Machine-learning estimates, not calculations

When I4/mcm CuAl₂(211)/R3̄m TlBiS₂(101̄4) is calculated with ML-estimated r2SCAN+rVV10 (remark: this method failed a lab check: work of separation), the work of separation is 1.1 J m-2. When I4/mmm TiH₂(112)/Fm3̄m BaO(100) is calculated with ML-estimated r2SCAN+rVV10 (remark: this method failed a lab check: work of separation), the work of separation is 1.4 J m-2. We ran ML-estimated r2SCAN+rVV10 on P4/mmm NbIr(110)/P6₃/mmc Ti₂AlC(0001) and found that its work of separation is 5.1 J m-2. We ran ML-estimated r2SCAN+rVV10 on Pnma IrSi(010)/P6̄2m SrAs(101̄0) (remark: this method failed a lab check: work of separation) and found that its work of separation is 2 J m-2. When Pm3̄m RuAl(110)/R3̄m CaCN₂(011̄2) is calculated with ML-estimated r2SCAN+rVV10 (remark: this method failed a lab check: work of separation), the work of separation is 0.9 J m-2. When Fm-3m Cu(100) on P-62m Pd2Ge(11-21) is calculated with ML-estimated r2SCAN+rVV10, the work of separation is 3 J m-2. When Pm3̄m YZn(110)/Pm3̄m ZrRu(111) is calculated with ML-estimated r2SCAN+rVV10, the work of separation is 3.6 J m-2. When the Pt(001)/TaB(111) (CrB structure) interface is calculated with ML-estimated r2SCAN+rVV10 (remark: this method has passed no lab check, and failed one on pairs that react), the work of separation is 5.6 J m-2. We ran ML-estimated r2SCAN+rVV10 on P-3m1 NiTe2(0001) on P6/mmm LaCu2(10-10) and found that its work of separation is 1.9 J m-2. When Pm3̄m PrCd(111)/P6₃/mmc Sm(0001) is calculated with ML-estimated r2SCAN+rVV10, the work of separation is 1.9 J m-2. When R3̄m Ti₅Al₂C₃(0001)/Fm3̄m YB₁₂(100) is calculated with ML-estimated r2SCAN+rVV10, the work of separation is 4.9 J m-2. We ran ML-estimated r2SCAN+rVV10 on R3̄m Y₂C(0001)/Cmc2₁ Bi₂SiO₅(110) (remark: this method failed a lab check: work of separation) and found that its work of separation is 3.4 J m-2. We ran ML-estimated r2SCAN+rVV10 on P6/mmm YB₂(101̄0)/Cmcm ZrGe₂(021) and found that its work of separation is 3.4 J m-2. We ran ML-estimated r2SCAN+rVV10 on I4/mmm NbPd3(001) on Im-3m Cs(100) and found that its work of separation is 1.3 J m-2. When the Sr(001)/ReB₂(101̄0) (rhenium diboride structure) interface is calculated with ML-estimated r2SCAN+rVV10 (remark: this method has passed no lab check, and failed one on pairs that react), the work of separation is 2.3 J m-2. When C2/m Gd₃BiO₃(100)/Fm3̄m CaS(100) is calculated with ML-estimated r2SCAN+rVV10, the work of separation is 1 J m-2. When I4/mmm In(001)/P4/mbm Nb₃Si₂(110) is calculated with ML-estimated r2SCAN+rVV10, the work of separation is 2.7 J m-2. When P6₃/mmc NbSe₂(0001)/Fd3̄m C(111) is calculated with ML-estimated r2SCAN+rVV10 (remark: this method failed a lab check: work of separation), the work of separation is 1.3 J m-2. We ran ML-estimated r2SCAN+rVV10 on the Cr(110)/Si-terminated Mo₃Si(110) (A15 structure) interface (remark: this method has passed no lab check, and failed one on pairs that react) and found that its work of separation is 4.3 J m-2. When Cmcm CrB(111)/P4/nmm LaOCl(001) is calculated with ML-estimated r2SCAN+rVV10 (remark: this method failed a lab check: work of separation), the work of separation is 0.5 J m-2. When the Mo(110)/B-terminated ScB₂(112̄1) (aluminium diboride structure) interface is calculated with ML-estimated r2SCAN+rVV10 (remark: this method has passed no lab check, and failed one on pairs that react), the work of separation is 4.9 J m-2. We ran ML-estimated r2SCAN+rVV10 on Pnma Sb₂Se₃(100)/P6₃/mmc AgAlO₂(101̄0) and found that its work of separation is 0.4 J m-2. When P6₂22 NbGe₂(101̄1)/Pm3̄m YbPd(111) is calculated with ML-estimated r2SCAN+rVV10, the work of separation is 2.8 J m-2. We ran ML-estimated r2SCAN+rVV10 on F4̄3m TbNiSb(110)/F4̄3m BeTe(110) and found that its work of separation is 1 J m-2. When Ibam Ti6Ge5(010) on Fm-3m Au(111) is calculated with ML-estimated r2SCAN+rVV10, the work of separation is 2.8 J m-2. We ran ML-estimated r2SCAN+rVV10 on P63/mmc NiSb(10-10) on P-62m Pt2Ge(11-21) and found that its work of separation is 1.8 J m-2. We ran ML-estimated r2SCAN+rVV10 on the Pd(001)/TiSi₂(010) (C49 structure) interface (remark: this method has passed no lab check, and failed one on pairs that react) and found that its work of separation is 4.5 J m-2. When Pm3̄m Fe₄N(100)/I4₁/amd MoB(001) is calculated with ML-estimated r2SCAN+rVV10, the work of separation is 5.1 J m-2. We ran ML-estimated r2SCAN+rVV10 on Fd3̄m ZrMo₂(100)/P4/mmm TlAlF₄(001) (remark: this method failed a lab check: work of separation) and found that its work of separation is 1.3 J m-2. When Fd3̄m PrMg₂(110)/P4̄m2 InGaSb₂(112) [zincblende (110)] is calculated with ML-estimated r2SCAN+rVV10 (remark: this method failed a lab check: work of separation), the work of separation is 2 J m-2. When Cmcm SrSn(010)/P4/mmm PdHg(110) is calculated with ML-estimated r2SCAN+rVV10, the work of separation is 1.3 J m-2. We ran ML-estimated r2SCAN+rVV10 on Imma BaAg2(112) on Fm-3m TbTe(100) and found that its work of separation is 1 J m-2.